- PuCsHI₆ (space group P1): ML-r²SCAN+rVV10 shifted to the HSE06 gap threshold energy for direct absorption of 10 per micrometer 1.6 eV
- GdY(BO3)2 (space group R-3): ML-r²SCAN shifted to the HSE06 gap threshold energy for direct absorption of 10 per micrometer 7.6 eV
- Al₂NiO₄ (space group Cm): ML-r²SCAN shifted to the HSE06 gap threshold energy for direct absorption of 10 per micrometer 5.4 eV
- Sr5Al3O12Cl (space group I4/mmm): ML-r²SCAN+U shifted to the HSE06 gap threshold energy for direct absorption of 10 per micrometer 5.2 eV
- P₂O₅ (space group C2/c): ML-r²SCAN shifted to the HSE06 gap threshold energy for direct absorption of 10 per micrometer 8.7 eV
- SrMo2O4 (space group Cm): ML-r²SCAN+U shifted to the HSE06 gap threshold energy for direct absorption of 10 per micrometer 2.8 eV
- RbPbTiTaS6 (space group P21/m): ML-r²SCAN shifted to the HSE06 gap + spin-orbit coupling threshold energy for direct absorption of 10 per micrometer 1.8 eV
- RuRb₃O₄ (space group C2/m): ML-r²SCAN shifted to the HSE06 gap threshold energy for direct absorption of 10 per micrometer 3.0 eV
- BaLaP₂O₈ (space group P2₁): ML-r²SCAN shifted to the HSE06 gap threshold energy for direct absorption of 10 per micrometer 1.4 eV
- Ca3AlTe4HPb3 (space group P-1): ML-r²SCAN+rVV10 shifted to the HSE06 gap threshold energy for direct absorption of 10 per micrometer 2.2 eV
- CdBiKCl₆ (space group P3̄1c): ML-r²SCAN shifted to the HSE06 gap + spin-orbit coupling threshold energy for direct absorption of 10 per micrometer 4.1 eV
- AlScCl₆ (space group C2): ML-r²SCAN+rVV10 shifted to the HSE06 gap threshold energy for direct absorption of 10 per micrometer 5.5 eV
- BaBi2V2O9 (space group P21/c): ML-r²SCAN shifted to the HSE06 gap threshold energy for direct absorption of 10 per micrometer 4.5 eV
- Mn₂Gd₃NaO₉ (space group P3̄m1): ML-r²SCAN+U shifted to the HSE06 gap threshold energy for direct absorption of 10 per micrometer 4.0 eV
- K₂MnC₂O₆ (space group R3̄m): ML-r²SCAN+U shifted to the HSE06 gap threshold energy for direct absorption of 10 per micrometer 6.9 eV
- Ca3Tb2O5Cl2 (space group I4/mmm): ML-r²SCAN shifted to the HSE06 gap threshold energy for direct absorption of 10 per micrometer 6.7 eV
- C₁₂H₁₁BrN₂O₂S (space group P1̄): ML-r²SCAN+rVV10 shifted to the HSE06 gap threshold energy for direct absorption of 10 per micrometer 3.8 eV
- Mg₂Sr₄I₃Cl₉ (space group R3̄): ML-r²SCAN+U+rVV10 shifted to the HSE06 gap threshold energy for direct absorption of 10 per micrometer 6.1 eV
- BiMg₂Rb₂As (space group P4mm): ML-r²SCAN+rVV10 shifted to the HSE06 gap threshold energy for direct absorption of 10 per micrometer 2.6 eV
- MgRbF₃ (space group Cmcm): ML-r²SCAN+rVV10 shifted to the HSE06 gap threshold energy for direct absorption of 10 per micrometer 9.9 eV
- Mn3OF8 (space group P-1): ML-r²SCAN+U shifted to the HSE06 gap threshold energy for direct absorption of 10 per micrometer 2.4 eV
- C₇H₆FNS (space group P1̄): ML-r²SCAN+rVV10 shifted to the HSE06 gap threshold energy for direct absorption of 10 per micrometer 4.1 eV
- antifluorite Na₂Te: ML-r²SCAN+rVV10 shifted to the HSE06 gap threshold energy for direct absorption of 10 per micrometer 3.8 eV
- Sm₃LaP₄N₈O₄ (space group P1): ML-r²SCAN shifted to the HSE06 gap threshold energy for direct absorption of 10 per micrometer 5.3 eV
- K2Tl3SnSb2F13 (space group P1): ML-r²SCAN shifted to the HSE06 gap threshold energy for direct absorption of 10 per micrometer 4.8 eV
- Gd₄Ge₂BrCl₃ (space group P3̄m1): ML-r²SCAN+rVV10 shifted to the HSE06 gap threshold energy for direct absorption of 10 per micrometer 0.9 eV
- In₂SiAs₃S₉ (space group P1̄): ML-r²SCAN+rVV10 shifted to the HSE06 gap threshold energy for direct absorption of 10 per micrometer 2.8 eV
- Cs2GeP2 (space group Ibam): ML-r²SCAN+rVV10 shifted to the HSE06 gap threshold energy for direct absorption of 10 per micrometer 2.7 eV
- Sr2CoPdO5 (space group Cmc21): ML-r²SCAN+U shifted to the HSE06 gap threshold energy for direct absorption of 10 per micrometer 2.2 eV
- Ba₂H₃Br (space group P3̄m1): ML-r²SCAN shifted to the HSE06 gap threshold energy for direct absorption of 10 per micrometer 4.0 eV
- BeSrRbBr₅ (space group C2/c): ML-r²SCAN+rVV10 shifted to the HSE06 gap threshold energy for direct absorption of 10 per micrometer 6.5 eV
- LiAuSe₂O₈ (space group P2₁/c): ML-r²SCAN shifted to the HSE06 gap threshold energy for direct absorption of 10 per micrometer 4.3 eV